Values estimated by a neural network for known or invented materials (not calculations)

With ML-revTPSS, we obtain for cubic Ac1 Hg1 Pt4 in No. 216 a predicted E_gap of 0.00 eV. With ML-r2SCAN+rVV10, we obtain for tetragonal O5 Ra2 Se1 in No. 88 a predicted E_gap of 2.32 eV. Calculations on monoclinic O9 Ta3 Y1 in No. 11 with ML-r2SCAN meta-GGA yield a predicted E_gap of 3.83 eV. With ML-r2SCAN+rVV10, we obtain for PbCa(BO3)2 in P21/c a predicted E_gap of 2.24 eV.